Surrogate-model predictions

Within ML-estimated r2SCAN+rVV10, R3m MoS2(0001) on P63/mmc BaNiO3(10-10) is found to have a work of separation of 0.37 J/m².
a film of tetragonal AgGaSe2 (101) on orthorhombic Ba3P4 (110) was studied in ML-estimated r2SCAN+rVV10, where its work of separation equals 0.83 J/m².
Within ML-estimated r2SCAN+rVV10, a film of rhombohedral Cs2O (0001) on rhombohedral Ba3Nb2O8 (0001) is found to have a work of separation of 0.35 J/m².
P-3m1 ZrTe2(0001) on Pm-3m HoRh(110) was studied in ML-estimated r2SCAN+rVV10, where its work of separation equals 1.49 J/m².
Re (0001) in contact with V2O5 (001) was studied in ML-estimated r2SCAN+rVV10 (remark: this method failed a lab check: a work of adhesion's change between two substrates), where its work of separation equals 1.5 J/m².
a film of fcc Au (100) on tetragonal CoPt (101) was studied in ML-estimated r2SCAN+rVV10, where its work of separation equals 2.89 J/m².
a film of B2 TiRe (111) on fcc Al (111) was studied in ML-estimated r2SCAN+rVV10, where its work of separation equals 4.7 J/m².
a film of cubic LaPd3 (110) on cubic InP (110) was studied in ML-estimated r2SCAN+rVV10 (remark: this method failed a lab check: work of separation), where its work of separation equals 2.37 J/m².
Within ML-estimated r2SCAN+rVV10, a film of cubic ZrIr3 (100) on cubic ZrMo2 (111) is found to have a work of separation of 6.21 J/m².
Within ML-estimated r2SCAN+rVV10, a film of rhombohedral Ni3C (10-14) on monoclinic NbAs2 (20-1) is found to have a work of separation of 3.28 J/m².
Within ML-estimated r2SCAN+rVV10, a film of tetragonal MgF2 (110) on c-BN (110) is found to have a work of separation of 0.58 J/m².
Within ML-estimated r2SCAN+rVV10, a film of hexagonal Nb2AlC (10-10) on orthorhombic BaZnOS (110) (remark: this method failed a lab check: work of separation) is found to have a work of separation of 1.88 J/m².
Within ML-estimated r2SCAN+rVV10, a film of cubic Cs2SnCl6 (100) on wurtzite CuI (10-10) is found to have a work of separation of 0.21 J/m².
Within ML-estimated r2SCAN+rVV10, a film of hexagonal CrSb (10-10) on tetragonal PdHg (111) is found to have a work of separation of 1.85 J/m².
a film of monoclinic Ga4GeO8 (001) on cubic Rb2SnCl6 (110) was studied in ML-estimated r2SCAN+rVV10, where its work of separation equals 0.32 J/m².
Fe (110) in contact with Ta3N5 (011) was studied in ML-estimated r2SCAN+rVV10 (remark: this method failed its lab check), where its work of separation equals 2.45 J/m².
Fm-3m RbH(110) on P212121 Ag2GeO3(001) was studied in ML-estimated r2SCAN+rVV10, where its work of separation equals 1.33 J/m².
a film of orthorhombic SrRuO3 (010) on orthorhombic Sr3Sn2O7 (100) was studied in ML-estimated r2SCAN+rVV10 (remark: this method failed a lab check: work of separation), where its work of separation equals 3.15 J/m².
a film of B2 HoRh (111) on CsCl-type SmRh (110) was studied in ML-estimated r2SCAN+rVV10, where its work of separation equals 2.96 J/m².
a film of α2-Ti3Al (0001) on rhombohedral ZnTiO3 (0001) was studied in ML-estimated r2SCAN+rVV10 (remark: this method failed a lab check: work of separation), where its work of separation equals 2.34 J/m².
Fm-3m LiBr(110) on Immm Sr2PdO3(001) was studied in ML-estimated r2SCAN+rVV10, where its work of separation equals 0.6 J/m².
a film of β-Ta2N (0001) on rhombohedral Al2O3 (01-12) was studied in ML-estimated r2SCAN+rVV10 (remark: this method failed a lab check: work of separation), where its work of separation equals 2.52 J/m².
Rh(001) on Li2SiO3(100) (lithium metasilicate structure) was studied in ML-estimated r2SCAN+rVV10 (remark: this method failed a lab check: a work of adhesion's change between two substrates), where its work of separation equals 0.75 J/m².
Within ML-estimated r2SCAN+rVV10, a film of tetragonal Nb5Te4 (100) on AuCu3-type TmIn3 (110) is found to have a work of separation of 0.99 J/m².
Within ML-estimated r2SCAN+rVV10, a film of A15 Nb3Au (100) on hexagonal Ti (0001) is found to have a work of separation of 4.42 J/m².
Within ML-estimated r2SCAN+rVV10, a film of rhombohedral InBO3 (10-14) on HfO2 (001) (Pbca) is found to have a work of separation of 1.33 J/m².
Within ML-estimated r2SCAN+rVV10, Pm-3m TaIr3(100) on Pm-3m CoGa(110) is found to have a work of separation of 4.65 J/m².
a film of orthorhombic BaPd (010) on cubic K2O (110) was studied in ML-estimated r2SCAN+rVV10 (remark: this method failed a lab check: work of separation), where its work of separation equals 0.85 J/m².
a film of CsCl-type PrHg (110) on hexagonal CuScO2 (10-10) was studied in ML-estimated r2SCAN+rVV10 (remark: this method failed a lab check: work of separation), where its work of separation equals 1.22 J/m².
a film of orthorhombic Ti6Ge5 (011) on fcc Ag (110) was studied in ML-estimated r2SCAN+rVV10, where its work of separation equals 2.39 J/m².
a film of L-Mg2NF (001) on cubic antiperovskite Ca3PN (100) was studied in ML-estimated r2SCAN+rVV10, where its work of separation equals 0.82 J/m².
Within ML-estimated r2SCAN+rVV10, a film of cubic AlAs (110) on cubic CsCl (110) is found to have a work of separation of 0.39 J/m².